Surrogate-model predictions

Task: estimate the surrogate r2SCAN+rVV10 result for the Cu₂GeTe₃(121)/NbIr(101) interface.
Answer: work of separation W_sep 2.4 J m-2

Task: estimate the surrogate r2SCAN+rVV10 result for the SnO₂(110)/YPtSb(100) interface.
Answer: work of separation W_sep 1.9 J m-2

Q: What does surrogate r2SCAN+rVV10 give for the Ge₂Sb₂Te₅(0001)/Na₃As(0001) interface?
A: The work of separation W_sep is 0.5 J m-2.

Task: estimate the surrogate r2SCAN+rVV10 result for the hexagonal NbN(101̄2)/InF₃(011̄2) interface (remark: this method failed a lab check: work of separation).
Answer: work of separation W_sep 2.7 J m-2

Q: What does surrogate r2SCAN+rVV10 give for the SnNb₂O₆(100)/Mg₂PN₃(100) interface?
A: The work of separation W_sep is 1 J m-2.

Q: What does surrogate r2SCAN+rVV10 give for the ZrRu(111)/Ga(111) interface?
A: The work of separation W_sep is 4.2 J m-2.

Task: estimate the surrogate r2SCAN+rVV10 result for the cubic CdSe(111)A/Sb₂Te₂Se(0001) interface.
Answer: work of separation W_sep 0.3 J m-2

Task: estimate the surrogate r2SCAN+rVV10 result for the TiC(100)/SiC(100) (F4̄3m) interface (remark: this method failed a lab check: work of separation).
Answer: work of separation W_sep 3.9 J m-2

Q: What does surrogate r2SCAN+rVV10 give for the CuScS₂(112̄0)/ScF₃(110) interface?
A: The work of separation W_sep is 0.8 J m-2.

Q: What does surrogate r2SCAN+rVV10 give for Ir(111) deposited on MgAl₂O₄(001) (remark: this method failed a lab check: a work of adhesion's change between two substrates)?
A: The work of separation W_sep is 0.9 J m-2.

Task: estimate the surrogate r2SCAN+rVV10 result for the Be₂C(111)/B₆As(0001) interface.
Answer: work of separation W_sep 1.7 J m-2

Task: estimate the surrogate r2SCAN+rVV10 result for the Pd(100)/CuRhO₂(011̄2) interface (remark: this method failed a lab check: work of separation).
Answer: work of separation W_sep 2.3 J m-2

Q: What does surrogate r2SCAN+rVV10 give for the Sr₂B₂O₅(001)/ScNiBi(110) interface?
A: The work of separation W_sep is 1 J m-2.

Q: What does surrogate r2SCAN+rVV10 give for the ScAl₃(110)/PdAs₂(100) interface?
A: The work of separation W_sep is 2.3 J m-2.

Q: What does surrogate r2SCAN+rVV10 give for the RbAlF₄(111)/BaGeF₆(101̄0) interface?
A: The work of separation W_sep is 0.4 J m-2.

Q: What does surrogate r2SCAN+rVV10 give for P63/mmc Pt2B(0001) on Pm-3m BaMoO3(110)?
A: The work of separation W_sep is 1.4 J m-2.

Task: estimate the surrogate r2SCAN+rVV10 result for the GaP(110)/ZnSe(110) interface.
Answer: work of separation W_sep 1.5 J m-2

Task: estimate the surrogate r2SCAN+rVV10 result for the CuAu(101)/Li₂ZrF₆(101̄0) interface (remark: this method failed a lab check: work of separation).
Answer: work of separation W_sep 0.3 J m-2

Q: What does surrogate r2SCAN+rVV10 give for Pm-3m YMg(110) on Pnma NaMgF3(010) (remark: this method failed a lab check: work of separation)?
A: The work of separation W_sep is 0.9 J m-2.

Task: estimate the surrogate r2SCAN+rVV10 result for the ZrAl₃(001)/cubic CdS(100) interface (remark: this method failed a lab check: work of separation).
Answer: work of separation W_sep 1.4 J m-2

Q: What does surrogate r2SCAN+rVV10 give for Pa-3 PdSb2(111) on I4/mmm Sr4P2O(101) (remark: this method failed a lab check: work of separation)?
A: The work of separation W_sep is 1.5 J m-2.

Q: What does surrogate r2SCAN+rVV10 give for the TbTe(100)/VH₂(111) interface?
A: The work of separation W_sep is 1 J m-2.

Q: What does surrogate r2SCAN+rVV10 give for the ZrSi(010)/t-ZrO₂(001) interface (remark: this method failed a lab check: work of separation)?
A: The work of separation W_sep is 1.7 J m-2.

Task: estimate the surrogate r2SCAN+rVV10 result for the Nb₃Sn(100)/TiRu(111) interface.
Answer: work of separation W_sep 4.7 J m-2